Approximate values from a learned model for real and hypothetical materials

When the junction between CaHf₀.₅Zr₀.₅O₃ and BaGe₀.₇₅Ti₀.₂₅O₃, pseudomorphic on GdScO₃(001) is calculated with an ML model of a dielectric-dependent hybrid+SOC (remark: this method failed a lab check), the VBO (first layer relative to the second layer) is -0.47 eV.
We ran an ML model of a dielectric-dependent hybrid+SOC on the junction between β-Ga₀.₇₅Al₁.₂₅O₃ and β-Al₁.₅In₀.₂₅Ga₀.₂₅O₃, pseudomorphic on β-Al₀.₅Ga₁.₅O₃(001) (remark: this method failed a lab check) and found that its VBO (first layer relative to the second layer) is 0.06 eV.
When the junction between PbTi₀.₅Sn₀.₅O₃ and Ca₀.₅Ba₀.₅TiO₃, pseudomorphic on SrHfO₃(001) is calculated with an ML model of a dielectric-dependent hybrid+SOC (remark: this method failed a lab check), the VBO (first layer relative to the second layer) is 0.48 eV.
When the junction between β-Ga₀.₇₅Al₁.₂₅O₃ and β-Al₀.₅In₀.₂₅Ga₁.₂₅O₃, pseudomorphic on β-Al₁.₂₅Ga₀.₇₅O₃(2̄01) is calculated with an ML model of a dielectric-dependent hybrid+SOC (remark: this method failed a lab check), the VBO (first layer relative to the second layer) is -0.52 eV.
When the junction between La₀.₅Bi₀.₅Al₀.₇₅Sc₀.₂₅O₃ and Ca₀.₅Ba₀.₅TiO₃, pseudomorphic on SrTiO₃(001) is calculated with an ML model of a dielectric-dependent hybrid+SOC (remark: this method failed a lab check), the VBO (first layer relative to the second layer) is 0.29 eV.
We ran an ML model of a dielectric-dependent hybrid+SOC on the junction between β-Ga₀.₇₅Al₁.₂₅O₃ and β-Ga₁.₂₅Al₀.₇₅O₃, pseudomorphic on β-Al₀.₂₅In₀.₂₅Ga₁.₅O₃(010) (remark: this method failed a lab check) and found that its VBO (first layer relative to the second layer) is -0.09 eV.
We ran an ML model of a dielectric-dependent hybrid+SOC on the junction between SrHfO₃ and Na₀.₅K₀.₅TaO₃, pseudomorphic on BaZr₀.₇₅Sn₀.₂₅O₃(001) (remark: this method failed a lab check) and found that its VBO (first layer relative to the second layer) is -0.55 eV.
When the junction between β-Ga₁.₇₅Al₀.₂₅O₃ and β-Ga₁.₅In₀.₅O₃, pseudomorphic on β-Ga₂O₃(010) is calculated with an ML model of a dielectric-dependent hybrid+SOC (remark: this method failed a lab check), the VBO (first layer relative to the second layer) is -0.02 eV.